ML-r2SCAN predicts that the (10-10) surface plane of Al7Ca3Mg2N11Zn (P6_3/mmc, #194) has an ionization potential of 3.78 eV. ML-r2SCAN+rVV10 gives lithium peroxide (10-10) [P6_3/mmc] on a trinickel phosphide (110) [I-4] substrate (remark: this method failed a lab check) a work of interfacial separation of 1.08 J m-2. ML-r2SCAN+rVV10 predicts that the (100) surface plane of C19H15FO2 (P-1, #2) has a surface energy of 0.10 J m-2. ML-r2SCAN predicts that H7HgTa (P-4n2, #118) (remark: without LO-TO splitting) has a highest optical phonon frequency at Γ of 2163 cm-1. ML-r2SCAN gives a dilute Al solute in Fe (Fm-3m) a solution energy E_sol (elemental solute reference) of -0.72 eV. ML-r2SCAN predicts that Br8I16K6Sr9 (P2_1/m, #11) (remark: without LO-TO splitting) has a highest optical phonon frequency at Γ of 171 cm-1. ML-r2SCAN+U predicts that CoGdO5Sr2 (P2_1, #4) has a mh* of 8.8 m_e. ML-r2SCAN+rVV10 predicts that a stack of two MgCl2 monolayers (remark: this method failed a lab check) has an interlayer separation energy of 0.168 J m-2.